Rh(111)/monolayer SnSe2 / ML-r2SCAN+rVV10 / rigid work of separation: 3.25 J/m²